A fitted model's guesses for real and hypothetical materials (not calculations)

| compound | symmetry | case | method | surface energy per unit area [J m-2] |
|---|---|---|---|---|
| monoclinic Sr$_3$Mg$_3$TeH$_8$O | C2/m | (100) surface | ML-r²SCAN | 0.47 |
| monoclinic GdBi$_2$O$_4$Cl | P2$_1$/c | (100) surface | ML-r²SCAN | 0.36 |
| orthorhombic Ba$_3$Sn$_{11}$ intermetallic | Immm | (013) surface | ML-r²SCAN | 0.39 |
| monoclinic Al$_2$ZrGe$_7$S$_{12}$ | C2/m | (40-1) surface | ML-r2SCAN+rVV10 | 0.28 |